Estimated by a model fitted to DFT

When tetragonal Mo₃B₂(201) on top of hexagonal TaB₂(101̄1) is calculated with surrogate r2SCAN+rVV10, the work of separation (WoS) is 4.3 J m⁻².